Approximate values from a learned model for real and hypothetical materials (not first-principles results):

When Ga3Ni4Zn (No. 166) is calculated with ML-DFT-r2SCAN, the shear sound velocity is 2.34 km s⁻¹.